Surrogate-model predictions

Task: estimate the estimated HSE06 result for interstitial N and the Mn_B substitutional defect side by side in zinc-blende BAs.
Answer: charge-neutral pair binding energy 0.51 eV

Task: estimate the ML-predicted HSE06 result for interstitial O next to interstitial vanadium (V, which isn't a vacancy) in hexagonal La2O3 [P-3m1].
Answer: pair binding energy (E_F at the CBM, isolated defects minus complex) 0.08 eV

Q: What does ML-predicted HSE06 give for Al on the Zr site paired with a Mn_i interstitial in baddeleyite (ZrO2)?
A: The energy gain upon Al_Zr(-1) + Mn_i(+1) → Al_Zr–Mn_i(0) is 1.14 eV.

Q: What does ML-HSE06 give for a nearest-neighbor pair of Mg substituting for Hf and Lu replacing a Hf atom in HfO2 [Pca21]?
A: The complex binding energy for total charge 0 is 0.85 eV.

Task: estimate the surrogate HSE06 result for interstitial Cl next to interstitial Mn in cubic BN.
Answer: binding energy for all-neutral constituents 2.11 eV

Q: What does surrogate HSE06 give for a complex of one O atom in an interstitial position and the Be_In substitutional defect at nearest-neighbour separation in bixbyite In2O3?
A: The complex binding energy with E_F at the conduction band's bottom is 0.53 eV.

Task: estimate the surrogate HSE06 result for a vacancy on the Ga sublattice in the first coordination shell of a single Ca atom replacing Ga in β-Ga2O3 [C2/m].
Answer: stabilization energy of the pair in Ca_Ga(-1) + v_Ga(-3) → Ca_Ga–v_Ga(-4) -0.66 eV

Task: estimate the ML-estimated HSE06 result for substitutional B on the Si site immediately neighbouring the Y-on-C substitution in 4H-SiC.
Answer: binding energy of the pair in charge state 0 2.45 eV